Output of a DFT surrogate for possibly hypothetical materials (not calculations).

ML-r2SCAN predicts that a-ZrO2 covered by crystalline MoW (remark: a learned potential made the glass; this method failed a lab check) has an effective work function of 3.98 eV.